Estimated by a model fitted to DFT

ML-estimated r2SCAN+rVV10 predicts that P6/mmm NdGa2(0001) on Cmce BaSiN2(010) (remark: this method failed a lab check: work of separation) has a work of separation of 0.88 J/m².

ML-estimated r2SCAN+rVV10 gives PrCd(110) on YGe3(010) a work of separation of 2.31 J/m².

ML-estimated r2SCAN+rVV10 gives hexagonal NbN(10-11) on Pt2Si(112) a work of separation of 3.54 J/m².

ML-estimated r2SCAN+rVV10 predicts that Cmcm TaB(111) on I4/mmm TiAl3(101) has a work of separation of 4.07 J/m².

ML-estimated r2SCAN+rVV10 predicts that Ru(0001) on Sr2B2O5(101) (remark: this method failed a lab check: work of separation) has a work of separation of 0.55 J/m².

ML-estimated r2SCAN+rVV10 gives MgPd(110) on VB2(10-12) a work of separation of 2.83 J/m².

ML-estimated r2SCAN+rVV10 gives PdTe(10-11) on TiRe(110) a work of separation of 3.07 J/m².

ML-estimated r2SCAN+rVV10 gives PdCoO2(0001) on Na2Te(110) (remark: this method failed a lab check: work of separation) a work of separation of 1.63 J/m².

ML-estimated r2SCAN+rVV10 predicts that Fm-3m GeTe(111) on Fm-3m SrS(100) has a work of separation of 0.37 J/m².

ML-estimated r2SCAN+rVV10 predicts that P42/mnm CoF2(101) on P63/mmc LiO(0001) has a work of separation of 0.78 J/m².

ML-estimated r2SCAN+rVV10 gives CoPt(001) on RuO2(101) a work of separation of 3.38 J/m².

ML-estimated r2SCAN+rVV10 gives Im-3m Ir3Ge7(100) on P6/mmm VB2(10-12) a work of separation of 3.6 J/m².